LiF(100) on a Hf5Te4(110) substrate
functional: ML-r²SCAN+rVV10
remark: this method failed a lab check
work of separation: 0.38 J/m²

Pt(110) on a ScRh3(100) substrate
functional: ML-r²SCAN+rVV10
remark: this method failed a lab check
work of separation: 5.11 J/m²

Nb3B4(001) on a Bi2O2Te(112) substrate
functional: ML-r²SCAN+rVV10
remark: this method failed a lab check
work of separation: 2.81 J/m²

BaF2(110) on a Hf5Ge3(0001) substrate
functional: ML-r²SCAN+rVV10
remark: this method failed a lab check
work of separation: 1.39 J/m²

Cmcm Y3Ge4(001) on Fm-3m Cu(110), fit 2
functional: ML-r²SCAN+rVV10
remark: this method failed a lab check
work of separation: 2.59 J/m²

CdZnTe2(001) [zincblende (100)] on a RuTe2(100) substrate
functional: ML-r²SCAN+rVV10
remark: this method failed a lab check
work of separation: 0.72 J/m²

P63/mmc Zr(10-10) on F-43m BeSe(100)
functional: ML-r²SCAN+rVV10
remark: this method failed a lab check
work of separation: 2.17 J/m²

Im-3m Na(110) on P6/mmm MgB2(10-11), fit 2
functional: ML-r²SCAN+rVV10
remark: this method failed a lab check
work of separation: 0.98 J/m²

Pnma SnSe(100) on P63/mmc BaAgSb(11-20)
functional: ML-r²SCAN+rVV10
remark: this method failed a lab check
work of separation: 0.60 J/m²

SrSn2As2(0001) on a tetragonal BaTiO3(110) substrate
functional: ML-r²SCAN+rVV10
remark: this method failed a lab check
work of separation: 0.43 J/m²

ScNi2(111) on a TiSi2(021) (Cmcm) substrate
functional: ML-r²SCAN+rVV10
remark: this method failed a lab check
work of separation: 3.99 J/m²

Ca2PI(0001) on a CaSe(100) substrate
functional: ML-r²SCAN+rVV10
remark: this method failed a lab check
work of separation: 0.16 J/m²

Fd-3m C(110) on Fd-3m La2Zr2O7(110)
functional: ML-r²SCAN+rVV10
remark: this method failed a lab check
work of separation: 0.93 J/m²

Cc Cu2SiS3(010) on R-3m SrCN2(01-12)
functional: ML-r²SCAN+rVV10
remark: this method failed a lab check
work of separation: 1.04 J/m²

KMgH3(100) on a BaSiN2(010) substrate, lattice match 2
functional: ML-r²SCAN+rVV10
remark: this method failed a lab check
work of separation: 0.49 J/m²

Zr(0001) on a TiC(100) substrate
functional: ML-r²SCAN+rVV10
remark: this method failed a lab check
work of separation: 3.73 J/m²

Bi4O7(010) on a hexagonal MoTe2(0001) substrate
functional: ML-r²SCAN+rVV10
remark: this method failed a lab check
work of separation: 0.26 J/m²

cubic TaN(100) on a Cs2ZrCl6(110) substrate
functional: ML-r²SCAN+rVV10
remark: this method failed a lab check
work of separation: 0.52 J/m²

NaBr(110) on an AuSi4(010) (Ccce) substrate
functional: ML-r²SCAN+rVV10
remark: this method failed a lab check
work of separation: 0.46 J/m²

RbSmSe2(10-14) on a RuSi(110) substrate
functional: ML-r²SCAN+rVV10
remark: this method failed a lab check
work of separation: 1.10 J/m²

Ta2AlC(0001) on a ZrB2(0001) substrate, lattice match 2
functional: ML-r²SCAN+rVV10
remark: this method failed a lab check
work of separation: 6.89 J/m²

BaSe(100) on a Cu2CdSiS4(010) substrate
functional: ML-r²SCAN+rVV10
remark: this method failed a lab check
work of separation: 0.49 J/m²

SrCuAs(0001) on a KMgH3(100) substrate
functional: ML-r²SCAN+rVV10
remark: this method failed a lab check
work of separation: 0.69 J/m²

SrBi2Ta2O9(100) on a RbLuSe2(10-11) substrate
functional: ML-r²SCAN+rVV10
remark: this method failed a lab check
work of separation: 0.91 J/m²